ML-r²SCAN predicts that Y₂Ni₂Ge in No. 71 has an elastic constant (C11) of 172 GPa.